Estimated by a model fitted to DFT

Fd-3m SrPd2(111) on top of Pm-3m VRh3(110) by estimated r2SCAN+rVV10 -> work of separation W_sep 3.14 J/m²
P42/n Hf3Ge(100) on top of Fm-3m MgSe(100) by estimated r2SCAN+rVV10 (remark: this method failed a lab check: work of separation) -> work of separation W_sep 1.69 J/m²
Cmcm Fe3Al2Si4(001) on top of P63/mmc InSe(0001) by estimated r2SCAN+rVV10 (remark: this method failed a lab check: work of separation) -> work of separation W_sep 1.09 J/m²
Fm-3m ScB12(111) on top of C2/c CaAl4O7(100) by estimated r2SCAN+rVV10 (remark: this method failed a lab check: work of separation) -> work of separation W_sep 1.41 J/m²
Pm-3m Ni3Ge(100) on top of I-42m Ag2ZnSnS4(001) by estimated r2SCAN+rVV10 (remark: this method failed a lab check: work of separation) -> work of separation W_sep 3 J/m²
P4/nmm TaMoN(001) on top of P-3m1 MgCl2(0001) by estimated r2SCAN+rVV10 (remark: this method failed a lab check: work of separation) -> work of separation W_sep 0.43 J/m²
Pnma ThS2(001) on top of R-3m B(10-11) by estimated r2SCAN+rVV10 -> work of separation W_sep 1.93 J/m²
P63/mmc Re(0001) on top of Pbcn W2C(010) by estimated r2SCAN+rVV10 -> work of separation W_sep 5.4 J/m²
P-6m2 MoP(10-11) on top of P-31m BaSb2O6(11-20) by estimated r2SCAN+rVV10 (remark: this method failed a lab check: work of separation) -> work of separation W_sep 2.08 J/m²
P63/mmc Tc(0001) on top of P63/mmc Ti2InN(0001) by estimated r2SCAN+rVV10 -> work of separation W_sep 5.33 J/m²
I4/mmm TiAl3(001) on top of Fm-3m SrO(100) by estimated r2SCAN+rVV10 (remark: this method failed a lab check: work of separation) -> work of separation W_sep 1.5 J/m²
P63/mmc Mo2GaC(10-12) on P63/mmc Ti2AlN(10-10) by estimated r2SCAN+rVV10 -> work of separation W_sep 3.36 J/m²
Pnma PdSi(011) on top of P63/mmc Ru(0001) by estimated r2SCAN+rVV10 -> work of separation W_sep 3.68 J/m²
F-43m ZnS(110) on top of Fm-3m SnTe(100) by estimated r2SCAN+rVV10 -> work of separation W_sep 0.28 J/m²